Machine-learning estimates, not calculations

With ML-predicted r2SCAN+rVV10, we obtain for a silver (001)/C-terminated tungsten carbide (0001) stack (remark: this method has passed no lab check, and failed one on pairs that react) a work of separation of 2.57 J/m².

Calculations on cobalt aluminide (110) [Pm-3m]/AgScSe2 (10-12) [P-3m1] with ML-predicted r2SCAN+rVV10 (remark: this method failed a lab check: work of separation) yield a work of separation of 1.47 J/m².

With ML-predicted r2SCAN+rVV10, we obtain for Nb5Te4 (110) [I4/m]/silica (100) [I-42d] (remark: this method failed a lab check: work of separation) a work of separation of 1.12 J/m².

Calculations on lutetium orthovanadate (110) [I41/amd]/zirconium silicate (110) [I41/amd] with ML-predicted r2SCAN+rVV10 yield a work of separation of 1.65 J/m².

With ML-predicted r2SCAN+rVV10, we obtain for MnIr (110) [P4/mmm]/lithium cyanamide (101) [I4/mmm] (remark: this method failed a lab check: work of separation) a work of separation of 0.82 J/m².

Calculations on Pm-3n Nb3Sn(100) on R-3 SbI3(0001) with ML-predicted r2SCAN+rVV10 (remark: this method failed a lab check: work of separation) yield a work of separation of 1.51 J/m².

Calculations on zinc (10-10) [P63/mmc]/LaNi2 (110) [Fd-3m] with ML-predicted r2SCAN+rVV10 yield a work of separation of 2.65 J/m².

Calculations on TiRe (110) [Pm-3m]/Cu2CdSiTe4 (110) [I-42m] with ML-predicted r2SCAN+rVV10 (remark: this method failed a lab check: work of separation) yield a work of separation of 2.29 J/m².